Surrogate-model predictions for real and hypothetical materials (not calculations):

| compound | symmetry | theory | estimated excess of the optical onset over the energy gap [eV] |
|---|---|---|---|
| Li3Sc(CO3)2 | P2_1/c | ML-r²SCAN shifted to the HSE06 gap | 0.163 |
| Sr8Ca7CrO16 (strontium calcium chromium oxide) | Cm | ML-r²SCAN shifted to the HSE06 gap | 0.417 |